Surrogate-model predictions

a tetragonal Dy2O2Te (101)/tetragonal Bi2O2Te (101) stack was studied in surrogate r2SCAN+rVV10, where its separation work equals 1.39 J/m².